A C_N center in cubic N [Fd-3m] was studied in ML-DFT-r2SCAN (remark: further charges may be stable), where its E(+/0) - E_VBM equals 1.10 eV. a FeHf gate electrode on a-Al2O3 was studied in ML-DFT-r2SCAN (remark: a learned potential made the glass), where its unrelaxed work of adhesion equals 3.19 J/m². Within ML-DFT-HSE06, K2MgSbI [P4/nmm] is found to have an estimated band gap of 1.86 eV. BaSnO3/SrHfxTi1−xO3 (x = 0.5), coherently strained to (001)-oriented Sr0.5Pb0.5Hf0.5Sn0.5O3 was studied in an ML model of a dielectric-dependent hybrid+SOC (remark: this method failed a lab check), where its hole barrier from the first layer into the second layer equals -0.43 eV. Within ML-RPBE, the orthorhombic Au4CaY(104) surface [Amm2] is found to have a H adsorption energy (RPBE) of -0.02 eV. Within ML-DFT-r2SCAN, rhombohedral C2MoZn [R3m] is found to have an ωp of 3.63 eV. Within ML-r2SCAN+rVV10, tetragonal BiCs5O3W [P4/mmm] is found to have a shear modulus of 8.1 GPa. Within ML-r2SCAN+rVV10, Sc(0001)/1L-WSe2 is found to have a rigid work of separation of 1.82 J/m². I41md NbP(001) on P63/mmc MoTe2(0001) was studied in ML-r2SCAN+rVV10 (remark: this method failed a lab check), where its interfacial work of separation equals 1.72 J/m². melt-quenched amorphous Se68Ga17Te15 was studied in ML-r2SCAN with HSE06's shift (remark: a learned potential made the glass; this method failed a lab check), where its estimated Tauc gap energy ET equals 1.09 eV. Within an ML model of a learned potential, melt-quenched amorphous S77Si16Sb7 is found to have a dens. of 2.14 g/cm^3. Within ML-DFT-HSE06, trigonal CaF6MgPd [P-31c] is found to have an estimated band gap of 4.49 eV. a crystalline Mo3ZrN4 gate electrode on a-Al2O3 was studied in ML-DFT-r2SCAN (remark: a learned potential made the glass), where its unrelaxed work of adhesion equals 1.65 J/m². monoclinic As9La18P7V3Y3 [C2/m] was studied in ML-r2SCAN+rVV10, where its ωp equals 1.28 eV. graphite/1L-WSi2N4 was studied in ML-r2SCAN+rVV10 with HSE06 band edges (remark: this method failed a lab check), where its electron Schottky barrier equals 1.62 eV. Ba3WN4 [Pmn21] was studied in ML-DFT-r2SCAN, where its isotropic average of the lattice thermal conductivity tensor at room temperature without isotopic disorder (phonon Boltzmann equation, r2SCAN meta-GGA) equals 2.24 W m-1 K-1. tetragonal Er2Ni2Pb4Zn2Zr13 [I-42m] was studied in ML-DFT-r2SCAN, where its ωp equals 1.84 eV. Within ML-PBEsol+U, on the structure from r2SCAN+U, hexagonal F3Fe [P6322] is found to have an electronic part of the relative permittivity (εel) of 3.00. Within ML-DFT-r2SCAN, orthorhombic Ca8IrO15Ru2 [Imm2] is found to have a compression modulus of 119 GPa. ZrTaZn6 [P4/mmm] was studied in ML-DFT-r2SCAN, where its compression modulus equals 124 GPa. Within ML-DFT-r2SCAN, the Ru host with V solute at T = 650 K is found to have a grain boundary segregation free energy of -0.18 eV. A V_Lu^× center in cubic Lu6O8Ru [Fm-3m] (Lu-rich growth conditions) was studied in ML-r2SCAN+U, where its formation energy E_f equals 4.01 eV. The (10-1) surface of SrY2Se4 [C2/m] was studied in ML-r2SCAN+rVV10, where its ionisation energy equals 5.40 eV. melt-quenched amorphous Si0.65Sc0.17Sr0.18OxNy (N/(N+O) = 0.27) was studied in an ML model of a learned potential, where its dens. equals 3.15 g/cm^3.